README: all listed values are machine-learned estimates of what the stated method would give and should not be cited as calculations or measurements. Some random noise has been added.

Method: ML-predicted HSE06; property: association energy (energy released on pairing, with all species neutral); structure: interstitial Pt in the first coordination shell of Ti substituting for Ga in zinc-blende GaSb; value: about 1.4 eV.
Result for a complex of Ag occupying one B site and one Co atom in an interstitial position at nearest-neighbour separation in cubic BN (remark: all defects neutral), ML-predicted HSE06 level, pairwise binding energy: 4.7 eV.
The entry for Sr at a site normally held by Zn with the Br_Se substitutional defect as its nearest neighbour in zinc-blende ZnSe records the ML-predicted HSE06 pair binding energy (energy of the isolated neutral defects minus that of the neutral pair) as 1.0 eV.
Based on ML-predicted HSE06, the pair binding energy (energy of the isolated neutral defects minus that of the neutral pair) for one Mn atom adsorbed on the sheet directly beside the Pt adatom in monolayer MoTe2 is estimated at 0.7 eV.
For a complex of an extra Ti atom between lattice sites and Y at a site normally held by Si at nearest-neighbour separation in zircon, ZrSiO4, the ML-predicted HSE06 neutral-pair binding energy is 6.64 eV.
Using ML-predicted HSE06, we find that the pairing energy (isolated neutral defects minus neutral pair, positive if bound) for Si substituting for P paired with the Zn_i defect at nearest-neighbour distance in zinc-blende InP is 1.7 eV.
For Cl at a site normally held by O and S at an interstitial site in adjacent positions in the rutile GeO2 lattice, the pair dissociation energy (energy needed to split the neutral pair into isolated neutral defects) expected from ML-predicted HSE06 is 0.7 eV.
In the case of the 1NN complex of an extra S atom between lattice sites with the Ru interstitial in Y2O3 (remark: all defects neutral), the pairwise binding energy from ML-predicted HSE06 is 3.96 eV.
The table lists the ML-predicted HSE06 neutral-pair binding energy (positive when the pair is more stable than its separate neutral parts) for a complex of substitutional Pd on the La site and vanadium occupying one La site at nearest-neighbour separation in hexagonal La2O3 as 0.4 eV.
The binding energy (cost of moving the two defects far apart, all species neutral) for the nearest-neighbour configuration of one Sb atom in place of a host As atom and a single Na interstitial in InGaAs2, according to ML-predicted HSE06, is 0.6 eV.
Turning to a pair of adjacent defects in BeO (P63mc) comprising an empty Be lattice site and Ru at a site normally held by Be, the ML-predicted HSE06 binding energy (separated minus paired, all defects neutral) amounts to about 7.7 eV.
Going by ML-predicted HSE06, the neutral complex binding energy for the nearest-neighbour pair of the Cd_In substitutional defect and one As atom in place of a host O atom in bixbyite In2O3 should be 1.6 eV.
